# Learned estimates of DFT results for known or invented materials (not first-principles results)

ML-HSE06+D3 run on Cd2MgTe3 [#36] finished: predicted energy band gap = 2.2 eV
ML-hybrid DFT (HSE06) run on C16H16CaO5S [#36] finished: predicted energy band gap = 4.5 eV
ML-hybrid DFT (HSE06) run on Ge2SiS6 [P42/m] finished: predicted energy band gap = 3.1 eV
ML-hybrid DFT (HSE06) run on SiNb3O6 [#123] finished: predicted energy band gap = 0.1 eV
ML-hybrid DFT (HSE06) run on Ca2PbF6 [#139] finished: predicted energy band gap = 6.2 eV
ML-hybrid DFT (HSE06) run on TiPt5Se12 [#139] finished: predicted energy band gap = 0.3 eV
ML-GW (G0W0 from r2SCAN) run on La2HfTe4Se [#62] finished: predicted energy band gap = 1.1 eV
ML-hybrid DFT (HSE06) run on Cd4MgO5 [#87] finished: predicted energy band gap = 1.4 eV
ML-hybrid DFT (HSE06) run on C10F10ClIrO4 [P21/m] finished: predicted energy band gap = 3.9 eV
ML-hybrid DFT (HSE06) run on AgBiTe2 [#53] finished: predicted energy band gap = 0.7 eV
ML-hybrid DFT (HSE06) run on ZnGaAsS [#29] finished: predicted energy band gap = 2.2 eV
ML-hybrid DFT (HSE06) run on LiCuV2Te3 [#186] finished: predicted energy band gap = 1.4 eV
ML-hybrid DFT (HSE06) run on NaCeNiSO6 [C2/c] finished: predicted energy band gap = 3.9 eV
ML-hybrid DFT (HSE06) run on Ra2PrGa2Sn2H5 [P3m1] (remark: 4f levels left out) finished: predicted energy band gap = 0.6 eV
ML-HSE06+D3 run on Mg2In2Te5 [#164] finished: predicted energy band gap = 1.1 eV
ML-GW (G0W0 from HSE06) run on ZrSiTe4 [#36] finished: predicted energy band gap = 1.0 eV